Calculated results with some random noise added

approximate HSE06 gives substitutional In on the Hf sublattice paired with the O vacancy in monoclinic HfO2 a binding energy of the complex formed via In_Hf(0) + v_O(+2) → In_Hf–v_O(+2) of 1.19 eV.